Machine-learning estimates, not calculations

Calculations on a B substitutional on Ga neighboring a Nb substitutional on Ga (B(Ga)–Nb(Ga)) in monoclinic gallium oxide with ML-predicted hybrid DFT (HSE06) yield an E_bind for B(Ga)× + Nb(Ga)•• -> (B(Ga)–Nb(Ga))•• (positive = bound) of 0.34 eV.

Calculations on Ru migration by the interstitial mechanism in SiC (space group F-43m) (3C, charge 0) with ML-predicted DFT (r2SCAN) yield a migration barrier of 2.22 eV.

Calculations on a B substitutional on Zr neighboring a C substitutional on O (B(Zr)–C(O)) in monoclinic zirconia (space group P2₁/c, No. 14) with ML-predicted hybrid DFT (HSE06) (remark: shallow levels aren't counted) yield an E(3+/5+) - E_VBM of 2.25 eV.

Calculations on a P substitutional on O neighboring a Sb substitutional on Al (P(O)–Sb(Al)) in α-alumina with ML-hybrid DFT (HSE06) yield an E_bind for n-type limit, EF = Ec (positive = bound) of 0.25 eV.

Calculations on interstitial Li next to interstitial O in monoclinic HfO2 (space group P21/c) with estimated hybrid DFT (HSE06) yield an E_bind for Liᵢ• + Oᵢ′′ -> (Liᵢ–Oᵢ)′ (positive = bound) of 0.98 eV.

With surrogate hybrid DFT (HSE06), we obtain for Au on Si's site next to interstitial Cu in diamond cubic Si (space group Fd-3m) (remark: shallow levels aren't counted) an E(0/+) - E_VBM of 0.31 eV.

Calculations on an In substitutional on Zn neighboring an O interstitial (In(Zn)–Oᵢ) in sphalerite zinc telluride with ML-predicted hybrid DFT (HSE06) yield an E_bind for In(Zn)• + Oᵢ× -> (In(Zn)–Oᵢ)• (positive = bound) of 0.08 eV.

With ML-hybrid DFT (HSE06), we obtain for an Al substitutional on Ge neighboring a Sr substitutional on Ge (Al(Ge)–Sr(Ge)) in rutile germanium dioxide (space group P4₂/mnm, No. 136) an E_bind for Al(Ge)′ + Sr(Ge)′ -> (Al(Ge)–Sr(Ge))′′ (positive = bound) of 0.01 eV.

Calculations on a Ba substitutional on B neighboring an Y substitutional on B (Ba(B)–Y(B)) in boron nitride (space group F4̄3m, No. 216) with ML-hybrid DFT (HSE06) (remark: shallow levels aren't counted) yield an E(+/2+) - E_VBM of 0.2 eV.

Calculations on a Si substitutional on N neighboring a Zn substitutional on Ga (Si(N)–Zn(Ga)) in wurtzite gallium nitride (space group P6₃mc, No. 186) with ML-predicted hybrid DFT (HSE06) yield an E_bind for Si(N)••• + Zn(Ga)′ -> (Si(N)–Zn(Ga))•• (positive = bound) of 2.67 eV.

Calculations on W migration by the vacancy mechanism in TiN (space group Fm-3m) (rock-salt, on N's site, paired with a vacancy of N) with estimated DFT (r2SCAN) yield a migration barrier of 3.75 eV.

Calculations on a B substitutional on W neighboring a N substitutional on S (B(W)–N(S)) in 2H-tungsten disulfide (space group P6₃/mmc, No. 194) with ML-hybrid DFT (HSE06) yield an E_bind for B(W)′ + N(S)× -> (B(W)–N(S))′ (positive = bound) of -0.06 eV.

Calculations on a Zn substitutional on Si neighboring a Si-site vacancy (Zn(Si)–V(Si)) in β-silicon nitride with ML-estimated hybrid DFT (HSE06) yield an E_bind for p-type limit, EF = Ev (positive = bound) of 2.02 eV.

Calculations on a Ca substitutional on Mg neighboring a Zn substitutional on Mg (Ca(Mg)–Zn(Mg)) in magnesium oxide (space group Fm3̄m, No. 225) with ML-estimated hybrid DFT (HSE06) (remark: shallow levels aren't counted) yield an E(+/2+) - E_VBM of 0.09 eV.

Calculations on a Mg substitutional on Ti neighboring a Nb substitutional on Ti (Mg(Ti)–Nb(Ti)) in rutile titanium dioxide (space group P4₂/mnm, No. 136) with surrogate hybrid DFT (HSE06) yield an E_bind for neutral defects (positive = bound) of 2.77 eV.

Calculations on an As substitutional on Se neighboring an I substitutional on Se (As(Se)–I(Se)) in zinc blende ZnSe with estimated hybrid DFT (HSE06) yield an E_bind for As(Se)× + I(Se)• -> (As(Se)–I(Se))• (positive = bound) of 0.13 eV.